Ni on Si(001), with Be segregation | ML-r2SCAN meta-GGA | interface energy E_int -1.08 J/m2